Estimates from a network trained on simulations for known or invented materials (not first-principles results):

Sr3Ru2O9 (space group P-1) by ML-DFT (r2SCAN) -> average electron effective mass 14 mₑ
KCrVBr6 (space group P-31c) by ML-r2SCAN+U+rVV10 -> average electron effective mass 9 mₑ
Ba3Mg2CdGe3O12 (space group P-1) by ML-DFT (r2SCAN) -> average electron effective mass 0.4 mₑ
C6H14CuN4O12 (space group P-1) by ML-r2SCAN+rVV10 -> average electron effective mass 26 mₑ